Surrogate-model predictions

According to ML-HSE, the Bi_C-S_C associate in 4H-carborundum has an E_bind (neutral pair from neutral constituents, isolated defects minus complex) of 0.84 eV.

At the surrogate HSE level, Be on Y's site next to interstitial O in cubic Y2O3 in Ia-3 shows an E_bind (Be_Y[+] + O_i[+] ⇌ (Be_Y-O_i)[2+], isolated defects minus complex) of 1.31 eV.

According to estimated HSE, Na on Ga's site next to Re on Ga's site in zinc-blende GaAs in F-43m has an E_bind (Na_Ga[2−] + Re_Ga[0] ⇌ (Na_Ga-Re_Ga)[2−], isolated defects minus complex) of 0.17 eV.

According to ML-estimated HSE, Ga on Sr's site next to La on Sr's site in tetragonal SrTiO3 in I4/mcm has an E_bind (neutral pair from neutral constituents, isolated defects minus complex) of 0.2 eV.

At the ML-estimated HSE level, the Co_i-Fe_i associate in cubic zinc telluride shows an E_bind (EF at the CBM, isolated defects minus complex) of 0.27 eV.

At the ML-HSE level, the N_O-Zn_Si associate in zircon-type ZrSiO4 shows an E_bind (neutral pair from neutral constituents, isolated defects minus complex) of 2.47 eV.

According to ML-estimated HSE, the B_Al-v_Al associate in alpha-aluminum(III) oxide in R-3c, rhombohedral has an E_bind (B_Al[+] + v_Al[2+] ⇌ (B_Al-v_Al)[3+], isolated defects minus complex) of 0.38 eV.

At the ML-estimated HSE level, the F_O-O_i associate in cubic diindium trioxide shows an E_bind (Fermi level at the host's own trapped hole's level, isolated defects minus complex) of -0.87 eV.

At the ML-predicted HSE level, the Nb_Al-Sc_Al associate in rhombohedral lanthanum aluminium oxide in R-3c, rhombohedral shows an E_bind (EF at the VBM, isolated defects minus complex) of -0.05 eV.

According to surrogate HSE, Sn on Si's site next to interstitial O in zinc-blende SiGe in F-43m (an ordered alloy) has an E_bind (Sn_Si[0] + O_i[0] ⇌ (Sn_Si-O_i)[0], isolated defects minus complex) of -0.04 eV.

At the estimated HSE level, the Be_Hf-Ti_Hf associate in o-hafnium(IV) oxide in Pca21, orthorhombic shows an E_bind (Be_Hf[2−] + Ti_Hf[−] ⇌ (Be_Hf-Ti_Hf)[3−], isolated defects minus complex) of -0.12 eV.

According to ML-estimated HSE, the Ca_La-N_O associate in A-lanthanum sesquioxide has an E_bind (Ca_La[−] + N_O[−] ⇌ (Ca_La-N_O)[2−], isolated defects minus complex) of -0.25 eV.